* Ag3(SO4)I (P1): ML-HSE06 estimated band-gap energy 2.70 eV
* Y20FeSn42 (No. 71): ML-HSE06 estimated band-gap energy 0.00 eV
* HgZn2Be2S5 (No. 5): ML-G0W0@HSE06 with spin-orbit coupling estimated band-gap energy 3.79 eV
* Ca8As4SeS (P2): ML-HSE06 estimated band-gap energy 1.98 eV
* AuGeO4 (No. 11): ML-HSE06 estimated band-gap energy 1.64 eV
* Ra3CaAs2F2 (No. 2): ML-HSE06+D3 estimated band-gap energy 1.81 eV
* Sr3TiSi3 (Cmcm): ML-HSE06 estimated band-gap energy 0.00 eV
* CsK7Zn4H14Cl2 (Pnma): ML-HSE06 estimated band-gap energy 5.17 eV
* BaZn(BO3)F (No. 174): ML-evGW0 estimated band-gap energy 6.92 eV
* RaFe2AmO5 (No. 84): ML-HSE06 estimated band-gap energy 1.24 eV
* AuScTe3 (No. 12): ML-HSE06 estimated band-gap energy 0.00 eV
* Rb8V8Zn3FeO28 (No. 2): ML-HSE06 estimated band-gap energy 2.64 eV
* Ti3Y3N (No. 85): ML-HSE06 estimated band-gap energy 0.00 eV
* Rb3La2NpSe6 (No. 12): ML-HSE06 estimated band-gap energy 2.16 eV
* SmYO3 (R3c): ML-HSE06 (remark: 4f levels left out) estimated band-gap energy 5.93 eV
* CaAl2SiO6 (No. 2): ML-GW (G0W0@r2SCAN) estimated band-gap energy 8.25 eV